Task: estimate the ML-r2SCAN+rVV10 with HSE06 band edges result for the In₂Si₂O₇(110)/CuInS₂(101) interface.
Answer: VBO (In₂Si₂O₇ − CuInS₂) -3.04 eV

Q: What does ML-r2SCAN+rVV10 with HSE06 band edges give for the GdGaO₃(110)/CuGaS₂(110) interface (remark: 4f levels left out)?
A: The VBO (GdGaO₃ − CuGaS₂) is -2.87 eV.